Compound, Symmetry, Theory, G [GPa]
Bi₆Ga₂Al₃Ba₉P₅, "R3̄c, No. 167", ML-r2SCAN+rVV10, 21.4
PtSr₂H₆, "I4/mmm, No. 139", ML-r2SCAN, 28.9